Output of a DFT surrogate for real and hypothetical materials (not first-principles results):

interface of GaAs1−xSbx (x = 0.4375) with Al0.9375Ga0.0625As0.25P0.75, coherently strained to (001)-oriented GaAs by ML-HSE06+SOC (remark: this method failed a lab check) -> conduction-band offset (second layer minus the first layer) -0.38 eV